Q: What does ML-r²SCAN+rVV10 with HSE06 band edges give for the CuPd (110)/thorium dioxide (111) interface?
A: The electron barrier is 2.87 eV.